# Estimates from a network trained on simulations for known or invented materials

With ML-r2SCAN, we obtain for the (100) facet of HfTa$_7$N$_8$ (space group Fm$\bar{3}$m) a meta-GGA (r2SCAN) adsorption energy for *F of -2.07 eV. With ML-r2SCAN, we obtain for the (211) facet of VCu$_2$Gd$_2$ (space group Immm) an electron work function of 3.33 eV. With ML-r2SCAN, we obtain for SrRhF5 (space group C2/c) a CBM effective mass of 2.00 m_0. Calculations on Ti$_{33}$N$_{40}$ (space group P4/m) with ML-r2SCAN+rVV10 yield a formation energy per atom of -1.83 eV/atom. Calculations on amorphous Al13Ge14Te73 with ML-r2SCAN+D3 (remark: a learned potential made the glass) yield a formation energy E$_f$ of -0.05 eV/atom. With ML-r2SCAN, we obtain for Zn$_6$Nb$_2$Ti (space group P6/mmm) an unscreened plasma frequency of 3.03 eV. Calculations on Al$_3$O$_3$N (space group R$\bar{3}$m) with ML-r2SCAN (remark: without LO-TO splitting) yield a top zone-centre optical mode of 875 cm⁻¹. Calculations on Cs2SrCaBi2 (space group P-4m2) with ML-HSE06 yield an ε$_∞$ of 6.09. With ML-r2SCAN+rVV10, we obtain for CdRb$_4$P$_2$ (space group R$\bar{3}$m) (remark: without LO-TO splitting) a top zone-centre optical mode of 349 cm⁻¹. Calculations on amorphous N54Si38Al8 oxide with ML-r2SCAN+rVV10 (remark: a learned potential made the glass) yield an elastic modulus of 51.2 GPa. With ML-r2SCAN+rVV10, we obtain for P63/mmc Co(0001) on Pnnm Ti2Se(100) (remark: this method failed a lab check) a W$_{sep}$ of 3.31 J m⁻². Calculations on amorphous Si56Nb44 oxide with ML-r2SCAN+rVV10 (remark: a learned potential made the glass) yield a ΔE$_f$ of -2.89 eV/atom. With ML-r2SCAN with HSE06 band edges, we obtain for the scandium diboride/InAlP$_2$ (001) interface (remark: this method failed a lab check) an n-SBH of 0.93 eV. With ML-r2SCAN+rVV10 with HSE06 band edges, we obtain for a hafnium (0001) coating on magnesium oxide (001) an n-SBH of 2.38 eV. Calculations on KRbSr2P2 (space group P4/nmm) with ML-r2SCAN yield a predicted E$_g$ of 1.42 eV. With ML-r2SCAN and r2SCAN+rVV10, we obtain for Tl$_2$HfSb$_2$P$_2$O$_{11}$ (space group C2/m) a static relative permittivity of 19.9. Calculations on melt-quenched amorphous Si$_{0.43}$Ta$_{0.31}$Hf$_{0.26}$O$_x$ with ML-r2SCAN+rVV10 (remark: a learned potential made the glass) yield a ΔE$_f$ of -3.14 eV/atom. With ML-r2SCAN with hybrid band edges, we obtain for SiGe with an a-Si$_{0.8}$Sr$_{0.2}$O$_{1.8}$ overlayer (remark: a learned potential made the glass; this method failed a lab check) a conduction band offset (CBO, the insulator minus the semiconductor) of 2.97 eV. With ML-r2SCAN+rVV10 with HSE06 band edges, we obtain for a palladium (001) coating on lanthanum phosphate (001) an n-SBH of 3.88 eV. With ML-r2SCANh, we obtain for SrCdO2 (space group P4/mmm) a static relative permittivity of 22.8. With ML-r2SCAN, we obtain for the (111) facet of GaCu$_2$Ni$_3$ (space group P4/mmm) an electron work function of 4.76 eV. Calculations on AuBi$_2$LaO$_6$ (space group I$\bar{4}$2m) (at T = 300 K) with ML-r2SCAN yield a lattice contribution to thermal conductivity in the isotopically pure limit of 2.41 W/m-K. With ML-HSE06, we obtain for the (010) surface of Ca(H2SO4)2(HSO4)2 (space group P21/c) (from the bulk band edges) an E$_{vac}$ − E$_{VBM}$ of 9.58 eV. Calculations on 4H-SiC with an a-Ba$_{0.5}$Ti$_{0.5}$O$_{1.29}$N$_{0.14}$ overlayer with ML-r2SCAN with hybrid band edges (remark: a learned potential made the glass; this method failed a lab check) yield a conduction band offset (CBO, the insulator minus the semiconductor) of 0.33 eV.